Estimated by a model fitted to DFT

| formula | method | remark | work of separation [J/m²] |
|---|---|---|---|
| Co(111) [Fm3̄m]/ZnWO₄(110) [P2/c] | ML-predicted r2SCAN+rVV10 | this method failed a lab check: work of separation | 1.57 |
| TiRu(111) [Pm3̄m]/TaMoN(001) [P4/nmm] | ML-predicted r2SCAN+rVV10 | - | 2.75 |
| PdSb₂(111) [Pa3̄]/CoSn₂(110) [I4/mcm] | ML-predicted r2SCAN+rVV10 | - | 2.21 |
| Ca₂PI(101̄4) [R3̄m]/B₆P(101̄1) [R3̄m] | ML-predicted r2SCAN+rVV10 | - | 1.37 |